ML-r2SCAN predicts that Cs4Tl2SnAu2 (I-42d) has an electronic band gap at the r2SCAN level without SOC of 0.67 eV.
ML-r2SCAN gives SrNiAl2 (Cmcm) a resistivity–mean free path product (ρλ) of 16.3 ×10⁻¹⁶ Ω m².
ML-r2SCAN predicts that Cs2Cu(CO3)2 (#43) has a net magnetic moment μ of 0.014 μ_B/atom.
ML-r2SCAN predicts that LaScNi (#107) has an ε_2^inter(1.25 eV) of 28.5.
ML-r2SCAN+rVV10 shifted to the HSE06 gap predicts that Sr2ZnSnSe5 (#36) has a refractive index extrapolated to infinite wavelength of 2.79.
ML-r2SCAN gives La2WCoSi2C (#8) a ρ × λ (best axis) of 23.9 ×10⁻¹⁶ Ω m².
ML-r2SCAN+rVV10 predicts that SrInBi4 (#63) has an unscreened intraband plasma energy of 4.94 eV.
ML-r2SCAN gives NaV2OsO6 (#225) a log-log slope of magnetic moment versus volume of 0.69.
ML-r2SCAN with spin–orbit coupling predicts that La2Te3 (#14) has a k-linear spin-splitting coefficient of the valence band of 0.0000 eV Å.
ML-r2SCAN gives a neutral S vacancy in Li16Se3S (Fdd2) (S-rich) a total moment difference (final − initial) of 0.01 μ_B.
ML-r2SCAN+rVV10 shifted to the HSE06 gap predicts that K2YPuTe4 (#10) has a refractive index extrapolated to infinite wavelength of 2.43.
ML-r2SCAN+rVV10 predicts that Ca7Lu3O2 (#65) has a N(E_F) of 0.61 per eV per atom.